Estimates for ideal, clean interfaces

Formula  Functional  Remark  Result
YNiSb(110) (F-43m) with an YPt2(110) (Fd-3m) overlayer  ML-predicted r2SCAN+rVV10  this method failed a lab check: work of separation  work of separation per unit area 2.61 J/m²
TiSi2(010) (C49 structure) with a Pt(111) overlayer  ML-predicted r2SCAN+rVV10  this method has passed no lab check, and failed one on pairs that react  interface separation energy 4.88 J/m²
SrY2O4(100) (Pnma) with a LaPb3(111) (Pm-3m) overlayer  ML-predicted r2SCAN+rVV10  this method failed a lab check: work of separation  work of separation per unit area 0.76 J/m²
Er(0001) (P6_3/mmc) with a Nb(110) (Im-3m) overlayer  ML-predicted r2SCAN+rVV10  -  work of separation per unit area 3.23 J/m²
SrHg(100) (Pm-3m) with a Co(110) (Fm-3m) overlayer  ML-predicted r2SCAN+rVV10  -  work of separation per unit area 2.13 J/m²
CdSe(110) (F-43m) with a Th(111) (Fm-3m) overlayer  ML-predicted r2SCAN+rVV10  this method failed a lab check: work of separation  work of separation per unit area 1.71 J/m²
Fm-3m Ir(110) on Fd-3m LiGa(100)  ML-predicted r2SCAN+rVV10  -  work of separation per unit area 3.93 J/m²
Pnma SnS(100) on Cmcm CaSO4(100)  ML-predicted r2SCAN+rVV10  -  work of separation per unit area 0.3 J/m²
R-3m AgInO2(01-12) on Aea2 Si2CN4(100)  ML-predicted r2SCAN+rVV10  -  work of separation per unit area 1.37 J/m²
P6/mmm LaGa2(10-11) on P4/nmm ThOS(001)  ML-predicted r2SCAN+rVV10  this method failed a lab check: work of separation  work of separation per unit area 0.98 J/m²
P63/mmc Re(10-10) on Amm2 La4O4Se3(100)  ML-predicted r2SCAN+rVV10  this method failed a lab check: work of separation  work of separation per unit area 1.3 J/m²
KSnAs(10-10) (P6_3mc) with a Pd(110) (Fm-3m) overlayer  ML-predicted r2SCAN+rVV10  this method failed a lab check: work of separation  work of separation per unit area 2.18 J/m²
Ag2SeO4(001) (Fddd) with a Ti3AlN(111) (Pm-3m) overlayer  ML-predicted r2SCAN+rVV10  this method failed a lab check: work of separation  work of separation per unit area 5.29 J/m²
ZnSnSb2(100) (I-42d) with an Al(100) (Fm-3m) overlayer  ML-predicted r2SCAN+rVV10  this method failed a lab check: work of separation  work of separation per unit area 0.93 J/m²
BaZnO2(01-12) (P3_121) with an InP(100) (F-43m) overlayer  ML-predicted r2SCAN+rVV10  -  work of separation per unit area 1.24 J/m²
P6/mmm YSi2(10-10) on Pm-3m HoTl(110)  ML-predicted r2SCAN+rVV10  -  work of separation per unit area 1.86 J/m²
HfN(100) (Fm-3m) with an Ir3Ge7(100) (Im-3m) overlayer  ML-predicted r2SCAN+rVV10  -  work of separation per unit area 2.2 J/m²
N-terminated Ti3AlN(001) (antiperovskite structure) with a RuAl(110) overlayer  ML-predicted r2SCAN+rVV10  this method has passed no lab check, and failed one on pairs that react  interface separation energy 3.78 J/m²
ZnS(10-10) (P6_3mc) [4H polytype] with a RbNdO2(0001) (R-3m) overlayer  ML-predicted r2SCAN+rVV10  -  work of separation per unit area 0.46 J/m²
NbGe2(0001) (P6_222) with a Dy(0001) (P6_3/mmc) overlayer  ML-predicted r2SCAN+rVV10  -  work of separation per unit area 3.15 J/m²
Hf2N2S(01-11) (P-3m1) with a RbBr(110) (Fm-3m) overlayer  ML-predicted r2SCAN+rVV10  -  work of separation per unit area 0.33 J/m²
RbLuS2(0001) (R-3m) with a Bi(01-12) (R-3m) overlayer  ML-predicted r2SCAN+rVV10  this method failed a lab check: work of separation  work of separation per unit area 0.24 J/m²
AlGaAs2(001) (P-4m2) [zincblende (100)] with a ZrSi2(010) (Cmcm) overlayer  ML-predicted r2SCAN+rVV10  this method failed a lab check: work of separation  work of separation per unit area 2.27 J/m²
KCl(001) (rock salt structure) with a Sc(0001) overlayer  ML-predicted r2SCAN+rVV10  this method failed a lab check: a work of adhesion's change between two substrates  interface separation energy 0.47 J/m²
Cmcm Fe3Al2Si4(010) on Fm-3m Al(111)  ML-predicted r2SCAN+rVV10  -  work of separation per unit area 2.37 J/m²
RhSi(110) (FeSi structure) with a Cu(111) overlayer  ML-predicted r2SCAN+rVV10  this method has passed no lab check, and failed one on pairs that react  interface separation energy 3.09 J/m²
HfO2(110) (Fm-3m) with a Sr3SiO(100) (Pnma) overlayer  ML-predicted r2SCAN+rVV10  -  work of separation per unit area 1.09 J/m²
YTaO4(010) (M′-fergusonite structure) with a Sr(001) overlayer  ML-predicted r2SCAN+rVV10  this method failed a lab check: a work of adhesion's change between two substrates  interface separation energy 0.87 J/m²
AgYTe2(001) (P-42_1m) with an Ag(111) (Fm-3m) overlayer  ML-predicted r2SCAN+rVV10  this method failed a lab check: work of separation  work of separation per unit area 0.85 J/m²
ZrO2(111) (Fm-3m) with a Ta2B(101) (I4/mcm) overlayer  ML-predicted r2SCAN+rVV10  this method failed a lab check: work of separation  work of separation per unit area 2.18 J/m²
Sb(0001) (R-3m) with a Cr3Si(100) (Pm-3n) overlayer  ML-predicted r2SCAN+rVV10  -  work of separation per unit area 2.04 J/m²
I4/mmm Bi2O2Se(103) on R-3m RbSmSe2(0001)  ML-predicted r2SCAN+rVV10  -  work of separation per unit area 0.32 J/m²